{"formula": "Hf2B2N (11-20)", "sg": "P-6m2", "xc": "ML-r²SCAN", "WF [eV]": 3.76}